Estimated by a model fitted to DFT

| formula | symmetry | case | theory | result |
|---|---|---|---|---|
| ordered Hf0.5Zr0.5O2 | Pc | Zn_Hf-Ti_Hf associate, an ordered alloy | ML-HSE06 hybrid DFT | association energy (neutral defects, positive = bound) 0.4 eV |
| diamond cubic Si | Fd-3m | Fe_i-Bi_Si associate | ML-estimated HSE06 hybrid DFT | association energy ((Bi_Si–Fe_i)⁰ from Bi_Si⁰ + Fe_i⁰, positive = bound) 0.09 eV |
| α-Al2O3 | R-3c | Hf on Al's site next to interstitial Cu | surrogate HSE06 hybrid DFT | association energy (Fermi level at the valence band maximum, positive = bound) -1.12 eV |
| β-Ga2O3 | C2/m | Sc_Ga-S_O associate | estimated HSE06 hybrid DFT | association energy (Fermi level in the middle of the gap, positive = bound) -0.31 eV |